These calculated values have been blurred a little, so none is exact

Crystal & Space group & System & Theory & Remark & Result \\
\hline
GaN & P63mc & Sb_int [+3], wurtzite & approximate r2SCAN & In r2SCAN another form that isn't compact lies up to 0.1 eV below the one that the barrier counts from & migration energy (within the (0 0 1) plane) 1.89 eV \\
zinc-blende InP & F-43m & Zn on In's site next to interstitial H & approximate HSE06 & - & binding energy (Fermi level at the valence band's top) 0.48 eV \\
monoclinic ZrO2 & - & Ta at a site normally held by Zr adjacent to the Cl_O substitutional defect & approximate HSE06 & - & ε(0/-2) above the valence band maximum 4.69 eV \\
anatase TiO2 & - & Y-on-Ti substitution with Y substituting for Ti as its nearest neighbour & approximate HSE06 & the host may rearrange around Y_Ti–Y_Ti(+1) & energy of the +1/0 transition below the conduction band bottom 3.17 eV \\
quartz-type GeO2 & - & complex of the O monovacancy and a vacant O site at nearest-neighbour separation & approximate HSE06 & v_O–v_O(+4) may not be converged & binding energy (positive if they attract) (v_O(+2) + v_O(+2) → v_O–v_O(+4)) 0.25 eV \\
quartz (SiO2) & P3221 & As replacing a Si atom paired with Ga at a Si site & approximate HSE06 & - & binding energy (Fermi level at mid-gap) 1.45 eV \\
hexagonal BN & - & N substituting for B paired with N replacing a B atom & approximate HSE06 & - & location of ε(+2/+1) above the valence band edge 1.31 eV \\
crystalline InGaZnO4, with Ga and Zn ordered in rows & - & 1NN complex of the Ga-on-Zn substitution with a vacancy left by a missing O atom & approximate HSE06 & - & binding energy evaluated at mid-gap -0.69 eV \\